Predictions of a model fitted to DFT for known or invented materials (not calculations)

ML-r2SCAN+U and HSE06 run on Ca2CrPO7 (Cm) finished: largest shear d = 18 pC/N
ML-r2SCAN run on In₃FeAg₁₁Hg₃MoRu (P4/mmm) finished: plasmonic quality −ε1/ε2 at 633 nm = 0.5
ML-r2SCAN run on CaGaSrO3Cl (P4/nmm) finished: vibrational free energy (1000 K) = -281 meV/atom
ML-r2SCAN+U+rVV10 run on RaSrCo₂I₈ (P2₁) finished: hole density of states mass = 3.3 m_e
ML-r2SCAN+rVV10 run on Hf₅Sn₇Se₂₄ (P2) finished: estimated least direct gap = 0.5 eV
ML-r2SCAN run on La₃Zn₂ (P4/mbm) finished: least unscreened plasma energy over polarisations = 2.4 eV
ML-r2SCAN run on Ca₅P₃Se₂O₁₅ (P1̄) finished: elastic constant (C33) = 118 GPa
ML-r2SCAN run on BiHfTaO6 (P42nm) finished: largest shear thickness coupling k2 = 0 %
ML-r2SCAN run on Hf5N2 (C2/c) finished: sunlight absorbed by an opaque piece = 48 %
ML-r2SCAN run on Sr5Ag6Sn (Cmmm) finished: width of hyperbolic range = 0.00 eV
ML-r2SCAN run on Ni₄GeB (C2/c) finished: sunlight absorbed by an opaque piece = 41 %
ML-r2SCAN+rVV10 run on BaCa₅O₆ (C2/m) finished: volume = 15 Å³/atom